{"compound": "Ga3In4AlSb6As2", "space_group": "I-42d", "method": "ML-r2SCAN+rVV10", "orientation-averaged linear expansion coefficient α(300 K) [ppm/°C]": 5.9}
{"compound": "AgCaSbTe3", "space_group": "P2_1/m", "method": "ML-r2SCAN+rVV10", "effective mass of electrons [m0]": 0.28}
{"compound": "PtIr6Co", "space_group": "C2/m", "method": "ML-r2SCAN meta-GGA", "shear modulus of elasticity [GPa]": 184}
{"compound": "HfGe", "space_group": "Fm-3m", "method": "ML-r2SCAN meta-GGA", "formation energy from the elements [eV atom⁻¹]": -0.65}
{"compound": "Ti2CCl2/1L MoSe2", "method": "ML-r2SCAN+rVV10", "Wad (unrelaxed) [J m-2]": 0.29}
{"compound": "Cd2Ti3O8", "space_group": "P4332", "system": "O migration by the vacancy mechanism, charge: -2, path: the easiest", "method": "ML-HSE06 on a learned potential's paths", "migration barrier [eV]": 0.74}
{"compound": "amorphous PSmO4 on GaN", "method": "ML-r2SCAN with hybrid band edges", "remark": "a learned potential made the glass; this method failed a lab check; 4f levels left out", "electron injection barrier [eV]": 3.35}
{"compound": "Nb6Ra4Ba2S7O14", "space_group": "Cmc2_1", "system": "magnesium replacing oxygen (Mg_O)", "method": "ML-r2SCAN with HSE06 band edges", "remark": "further charges may be stable", "(0/-) thermodynamic transition level above the valence band edge [eV]": 1.80}
{"compound": "F-43m GaSb(100) on P63/mmc Mg3BN3(10-10)", "method": "ML-r2SCAN+rVV10 with HSE06 band edges", "valence band offset (film relative to the substrate) [eV]": 1.70}
{"compound": "ZnN", "space_group": "Pbca", "system": "(1 0 0) facet, from the bulk band edges", "method": "ML-r2SCAN meta-GGA", "VBM depth below vacuum [eV]": 4.68}
{"compound": "Zr5Ge3/β-Ga2O3(001) interface", "method": "ML-r2SCAN meta-GGA", "interfacial energy [J m-2]": -2.10}
{"compound": "ScMgIr2", "space_group": "Fm-3m", "system": "(111) surface", "method": "ML-r2SCAN meta-GGA", "work function Φ [eV]": 3.95}
{"compound": "Sn(100) bonded to Y2Si2O7(110)", "method": "ML-r2SCAN+rVV10", "remark": "this method failed a lab check", "reversible work per unit area to separate the interface into two free surfaces [J m-2]": 0.52}
{"compound": "β-Al0.5Ga1.5O3/β-Al0.75In0.25GaO3 on β-Al1.25In0.25Ga0.5O3(−201)", "method": "an ML model of a dielectric-dependent hybrid with spin–orbit coupling", "remark": "this method failed a lab check", "conduction band offset (second layer relative to the first layer) [eV]": 0.18}
{"compound": "amorphous Si83Mg17 oxynitride with 31% N", "method": "ML-r2SCAN meta-GGA", "remark": "a learned potential made the glass", "static dielectric constant": 6.38}
{"compound": "amorphous Te22.9Nb4.8Ti2.9Ta1.6O67.7", "method": "ML-r2SCAN+rVV10", "remark": "a learned potential made the glass", "density (d) [g/cm3]": 5.40}
{"compound": "amorphous B42Ca31Al27 oxynitride with 7% N", "method": "ML-r2SCAN with HSE06's shift", "remark": "a learned potential made the glass; this method failed a lab check", "predicted Tauc gap energy ET [eV]": 5.87}
{"compound": "TaCdKO4", "space_group": "Pnma", "method": "ML-HSE06 hybrid DFT", "optical permittivity ε_opt": 3.21}
{"compound": "N2Se3As2", "space_group": "C2/c", "method": "ML-r2SCAN+rVV10", "effective mass of electrons [m0]": 0.38}
{"compound": "Bi3Al8SbO18", "space_group": "Pnma", "method": "ML-HSE06 hybrid DFT", "remark": "without LO-TO splitting", "top zone-centre optical mode [1/cm]": 958}
{"compound": "Ta15K2O32", "space_group": "R-3", "method": "ML-HSE06 hybrid DFT", "predicted band gap [eV]": 0.27}
{"compound": "AcPd2Mn2", "space_group": "I4/mmm", "system": "(1 1 0) facet", "method": "ML-r2SCAN meta-GGA", "surface formation energy [J m-2]": 1.13}
{"compound": "ZnMgSi2N4", "space_group": "Pc", "method": "ML-r2SCAN meta-GGA", "effective mass of electrons [m0]": 0.34}
{"compound": "AlZr2Ta", "space_group": "Cmmm", "method": "ML-r2SCAN meta-GGA", "shear modulus of elasticity [GPa]": 50}